Compound  Space group  Case  Method  Remark  Result
ZnRh6Li  P4/mmm  -  ML-DFT-r2SCAN  -  predicted Eg 0.00 eV
schafarzikite-type ZnSb2O4  -  substitutional nitrogen impurity at the oxygen site  ML-r²SCAN with HSE06 band edges  further charges may be stable  E(+/0) - E_VBM 0.43 eV
P63/mmc TiSe(10-10) on Pbam Ca2SnO4(010), fit 4  -  -  ML-r²SCAN+rVV10 with HSE06 band edges  this method failed a lab check  barrier height ΦBn 0.63 eV
In0.0625Al0.6875Ga0.25As/Al0.375Ga0.625As0.75P0.25 on Al0.0625Ga0.9375As0.4375P0.5625(001)  -  -  ML-HSE06 + SOC  this method failed a lab check  ΔEv (first layer relative to the second layer) 0.01 eV
Ta3C2P  R3m, No. 160  -  ML-DFT-r2SCAN  -  compression modulus 280 GPa
amorphous Al66Si19Na15 oxynitride with 45% N  -  -  ML-r²SCAN+rVV10  a learned potential made the glass  modulus of elasticity in tension 158 GPa
amorphous Si0.56Ta0.44O2.22  -  -  ML-r²SCAN+rVV10  a learned potential made the glass  gravimetric density 4.60 g/cm³
amorphous Zr0.76H0.24 (density 2.099 g/cm³)  -  -  ML-r²SCAN+rVV10  a learned potential made the glass  modulus of elasticity in tension 78 GPa
amorphous GeTiO3 on Ge  -  -  ML-r²SCAN with hybrid band edges  a learned potential made the glass; this method failed a lab check  conduction band offset (insulator relative to the semiconductor) 1.58 eV
Pd8SbSe7  P-4m2  (101) surface  an ML model of the study of adsorption in HSE06+D4 (starting from r²SCAN's structures)  -  E_ads of CO (HSE06+D4) -1.24 eV
K in Rh at 750 K  -  -  ML-DFT-r2SCAN  -  Gibbs free energy of grain boundary segregation -1.70 eV
RbMg2Po2  I4/mmm, No. 139  -  ML-DFT-r2SCAN  -  formation energy -0.81 eV/atom
a-Nb2Ti2O9 on a Si substrate  -  -  ML-r²SCAN with hybrid band edges  a learned potential made the glass; this method failed a lab check  conduction band offset (insulator relative to the semiconductor) 0.15 eV
AcY3Bi4O12  P21, No. 4  -  ML-DD-RSH-CAM with spin-orbit coupling  -  predicted Eg 4.21 eV
BaPr2Cu2  Cmmm  (100) surface  ML-RPBE  -  DFT (RPBE) adsorption energy for N* -1.42 eV
Ti8OsAu2Se  P3m1, No. 156  -  ML-HSE06+D3  -  formation energy -0.53 eV/atom
CoAl3  I4/mmm, No. 139  -  ML-DFT-r2SCAN  -  shear modulus G 77 GPa
K4Nb4O11  Imma, No. 74  -  ML-DFT-r2SCAN  -  formation energy -2.68 eV/atom
SbBO3  R-3c, No. 167  -  ML-DFT-r2SCAN  -  shear modulus G 47.7 GPa
Bi2InTe4  R-3m, No. 166  -  ML-DFT-r2SCAN  -  predicted Eg 0.00 eV
Pa3AsN4  P4/mmm  -  ML-DFT-r2SCAN  -  effective mass of a hole (m*h) 0.46 m_e
K2SnThS4  P2/m, No. 10  -  ML-r²SCAN+rVV10  -  electron effective mass m* 0.97 m_e
Mn3TiO8  R-3m, No. 166  -  ML-r²SCAN+U+rVV10  -  electron effective mass m* 1.56 m_e
CsAlTcBSe7  P2/c, No. 13  -  ML-r²SCAN+U and HSE06  -  ε∞ 6.09